Values estimated by a neural network for known or invented materials:

ML-r²SCAN gives Cs6La3AsI3N11 (Pmmn) (remark: without LO-TO splitting) a maximum zone-center phonon frequency (no LO-TO splitting) of 1334 1/cm. ML-r2SCAN+rVV10 with HSE06 band edges gives C2/c SrAl4O7(001) on P42/mnm SnO2(101), fit 2 a hole barrier from SrAl4O7 into SnO2 of 0.29 eV. ML-r2SCAN with hybrid band edges gives a-Al0.9Ho0.1O1.29N0.14 on top of 4H-SiC (remark: a learned potential made the glass; this method failed a lab check; 4f levels left out) a CBO (Al0.9Ho0.1O1.29N0.14 relative to 4H-SiC) of 0.84 eV. ML-r2SCAN+rVV10 gives a hexagonal Mg(0001)/rock-salt PaAs(100) junction, fit 2 (remark: this method failed a lab check) an ideal work of separation of 1.21 J/m2. ML-HSE06 predicts that Cr6MoO12 (R-3) has an electronic part of the relative permittivity (εel) of 6.10. ML-r²SCAN predicts that the point defect V_Li (q = 0) in LiNbO3 (lithium niobate) (P-1, #2) (Li-rich limit) has an energy of formation of 5.82 eV. ML-r2SCAN+rVV10 with HSE06 band edges predicts that a film of B1 NaI(100) on tetragonal LaOCl(001) has a hole barrier from NaI into LaOCl of 1.59 eV. ML-r²SCAN predicts that Hf4CoAu3 (I4/mmm, #139) has an E_f of -0.42 eV per atom. ML-r2SCAN+rVV10 gives bilayer FePdTe4 (remark: this method failed a lab check) a W_sep of 0.530 J/m2. ML-r2SCAN+rVV10, quasi-harmonic to first order gives CaZr3N4 (Pm-3m, #221) an average linear CTE at room temperature (r2SCAN) of 7.4 ppm/K. ML-r²SCAN gives MnNiPtGa (I-4m2, #119) a plasma energy ħω_p of 5.61 eV. ML-G0W0 with spin-orbit coupling predicts that ZnY2GeN4 (Pmn21, #31) has a predicted bandgap of 2.77 eV. ML-PBEsol+U gives BaCrHfO6 (P-421m) (remark: without LO-TO splitting) a maximum zone-center phonon frequency (no LO-TO splitting) of 904 1/cm. ML-r2SCAN+rVV10, quasi-harmonic to first order gives GaSiS3 (P1, #1) an average linear CTE at room temperature (r2SCAN) of 11.6 ppm/K. ML-HSE06 gives amorphous Si95Al5 oxynitride with 5% N (remark: a learned potential made the glass) a predicted band gap Eg including band-tail states of 5.60 eV. ML-r2SCAN+U predicts that K2NiMo3O8 (P1) has a mh of 2.92 m0. ML-r²SCAN gives a Cr2AlSb(0001) slab (P63/mmc, #194) an energy of hydrogen adsorption with the regularized-restored SCAN (r²SCAN) functional of -0.70 eV. ML-r²SCAN gives Ag2GaBi2 (C2/m, #12) a plasma energy ħω_p of 5.76 eV. ML-r²SCAN predicts that the (011) surface of MgSnO3 (magnesium metastannate) (Pnma, #62) has a γ_surf of 1.56 J/m2. ML-r2SCAN with HSE06 band edges gives OsO2 on ZnTe(001) (remark: this method failed a lab check) an electron injection barrier of 1.66 eV. an ML model of a dielectric-dependent hybrid+SOC predicts that the junction between SrZr0.25Sn0.75O3 and SrSnO3, (001) orientation, at the in-plane lattice constant of LaAl0.75Ga0.25O3 (remark: this method failed a lab check) has a hole barrier from SrZr0.25Sn0.75O3 into SrSnO3 of 0.11 eV. ML-r2SCAN+rVV10 with HSE06 band edges gives the point defect Ti_Ga in Mg4Ga6Te13 (I-43m, #217) (defect formation energy minimized over growth conditions) (remark: further charges may be stable) a formation energy (EF = Eg/2) of 1.10 eV. ML-HSE06 predicts that amorphous Ge21Sb27S36Te16 (remark: a learned potential made the glass) has a predicted bandgap without tail states of 1.70 eV. ML-r²SCAN gives a SrYGa2Al2(10-10) slab (P-3m1, #164) an E_vac − EF of 3.09 eV.